Estimated by a model fitted to DFT

monoclinic BiVO₄(010) with a CoSi₂(110) overlayer was studied in surrogate r2SCAN+rVV10 (remark: this method failed a lab check: work of separation), where its ideal work of separation (W_sep) equals 1.22 J/m^2.
I4/mcm Ta2B(101) on P63/mmc Tc(10-10) was studied in surrogate r2SCAN+rVV10, where its ideal work of separation (W_sep) equals 5.15 J/m^2.
RuO₂(110) with a Pd₂B(010) overlayer was studied in surrogate r2SCAN+rVV10, where its ideal work of separation (W_sep) equals 2.46 J/m^2.
Within surrogate r2SCAN+rVV10, Cu₃NbSe₄(100) with a bcc W(110) overlayer (remark: this method failed a lab check: work of separation) is found to have an ideal work of separation (W_sep) of 1.77 J/m^2.
Within surrogate r2SCAN+rVV10, NaInSe₂(10-14) with an InP(110) overlayer is found to have an ideal work of separation (W_sep) of 0.61 J/m^2.
P21/c MoO2(010) on P-3m1 CaMg2N2(0001) was studied in surrogate r2SCAN+rVV10 (remark: this method failed a lab check: work of separation), where its ideal work of separation (W_sep) equals 1.38 J/m^2.
Within surrogate r2SCAN+rVV10, Nb₃Al₂C(100) with a NbTe₂(10-1) overlayer is found to have an ideal work of separation (W_sep) of 1.7 J/m^2.
Within surrogate r2SCAN+rVV10, P63/mmc ZrNi3(10-10) on Pnma MoGe2(100) is found to have an ideal work of separation (W_sep) of 3.75 J/m^2.